{"compound": "GaAlN₂", "space_group": "P3m1, trigonal", "system": "carbon dopant on a nitrogen site", "method": "ML-HSE", "remark": "further charges may be stable", "transition level above valence band (0/-1) [eV]": 1.2}
{"compound": "amorphous gallium-tellurium-selenium (16 at.% Ga, 31 at.% Te and 53 at.% Se)", "method": "ML-r2SCAN+D3", "remark": "a learned potential made the glass", "formation energy [eV/atom]": -0.2}
{"compound": "Zr₂Be₂Al₆Cu₆Ir₅", "space_group": "I4̄2m, tetragonal", "method": "ML-r2SCAN, quasi-harmonic to first order", "mean linear thermal expansion at 300 K by r2SCAN [10⁻⁶/K]": 9}
{"compound": "a-Al₂₄.₄Sr₂₃.₅O₃₅.₉N₁₆.₁", "method": "ML-r2SCAN+rVV10", "remark": "a learned potential made the glass", "density [g/cm³]": 3.9}
{"compound": "hafnium", "space_group": "P6₃/mmc, hexagonal", "system": "dilute solid solution of tin", "method": "ML-r²SCAN", "heat of solution from its element [eV]": -0.8}
{"compound": "Na₂SrAc₂CdTe₂O₁₂", "space_group": "P1, triclinic", "method": "ML-r²SCAN", "energy of formation [eV/atom]": -2.3}
{"compound": "MnSc₂S₃", "space_group": "Immm, orthorhombic", "method": "ML-r²SCAN", "predicted band gap [eV]": 0.0}
{"compound": "InAsP (P content 62.5%)/MgSTe (Te content 62.5%) grown on CdTe(001)", "method": "ML-HSE06 + SOC", "remark": "this method failed a lab check", "hole barrier from the first layer into the second [eV]": 0.8}
{"compound": "AgNbO₃/AgNbO₃ grown on BaTiO₃(001)", "method": "an ML model of a dielectric-dependent hybrid + SOC", "remark": "this method failed a lab check", "hole barrier from the first layer into the second [eV]": 0.0}
{"compound": "NaCrF₆", "space_group": "P1̄, triclinic", "system": "neutral fluorine vacancy, F-rich", "method": "ML-r²SCAN", "defect formation energy [eV]": 1.9}
{"compound": "a-Si₁₇.₅Hf₁₆.₈Zr₁.₄O₅₀.₂N₁₄.₁", "method": "ML-r2SCAN with HSE06's shift", "remark": "a learned potential made the glass; this method failed a lab check", "predicted Tauc gap [eV]": 4.4}
{"compound": "Y₃SeSNO", "space_group": "R3m, rhombohedral", "method": "ML-r²SCAN", "static permittivity": 16}
{"compound": "Mn₂IrAl", "space_group": "Pnma, orthorhombic", "method": "ML-r²SCAN", "plasma frequency [eV]": 2.3}
{"compound": "Ag₂SnSiO₄", "space_group": "P4̄, tetragonal", "system": "at 300 K", "method": "ML-r2SCAN+U", "isotopically pure lattice thermal conductivity [W/(m K)]": 0.9}
{"compound": "Fe(110) on Ti2N(110) (anti-rutile structure)", "method": "ML-r2SCAN+rVV10", "remark": "this method failed a lab check", "work of separation [J/m²]": 3.6}
{"compound": "monolayer MoSe2 on PdBi2", "method": "ML-r2SCAN+rVV10 with HSE06 band edges", "remark": "this method failed a lab check", "electron barrier [eV]": 0.4}